Surrogate-model predictions

- fluorite-type CaF2 (Fm-3m, no. 225), lutetium hopping between interstitial positions, 1+ charge state: ML-r2SCAN migration barrier 1.64 eV
- LaAlO3 (R-3c), S migration by the interstitial mechanism, rhombohedral, charge -2: ML-HSE06 migration barrier 1.25 eV
- MgO, chlorine hopping between interstitial positions, 1+ charge state: surrogate r2SCAN migration barrier 1.62 eV
- rhombohedral YOF (R-3m, no. 166), chromium hopping between interstitial positions, 2+ charge state: surrogate HSE06 migration barrier 1.72 eV
- SiC (F-43m), O migration by the vacancy mechanism, 3C, on Si's site, paired with a vacancy of Si, charge +2: ML-predicted r2SCAN migration barrier 7.39 eV
- tetragonal ZrO2 (P42/nmc, no. 137), titanium hopping between interstitial positions, 2+ charge state: estimated r2SCAN migration barrier 2.24 eV
- Al2O3 (C2/m), I migration by the vacancy mechanism, θ-phase, on O's site, paired with a vacancy of O, charge +3: ML-predicted r2SCAN migration barrier 2.64 eV
- Y3Al5O12 (Ia-3d), S migration by the interstitial mechanism, garnet, charge +2: estimated r2SCAN migration barrier 1.46 eV
- CdTe, antimony hopping between interstitial positions, 1+ charge state: surrogate r2SCAN migration barrier 0.57 eV
- Si, migration of the Fe_Si–V_Si pair, 1+ charge state: ML-r2SCAN migration barrier 1.24 eV
- bixbyite In2O3 (Ia-3, no. 206), migration of the As_O–V_O pair, 1+ charge state: surrogate r2SCAN migration barrier 2.28 eV
- ZnTe (F-43m), C migration by the interstitial mechanism, zinc-blende, charge 0: ML-estimated r2SCAN migration barrier 0.62 eV
- bixbyite Y2O3 (Ia-3, no. 206), argon hopping between interstitial positions, neutral charge state: surrogate r2SCAN migration barrier 1.35 eV
- bixbyite Sc2O3 (Ia-3, no. 206), hafnium hopping between interstitial positions, 2+ charge state: ML-r2SCAN migration barrier 2.2 eV
- BN (F-43m), Cr migration by the interstitial mechanism, zinc-blende, charge +2: estimated r2SCAN migration barrier 2.44 eV
- zincblende BAs (F-43m, no. 216), migration of the Mn_B–V_B pair, 2+ charge state: surrogate r2SCAN migration barrier 3.8 eV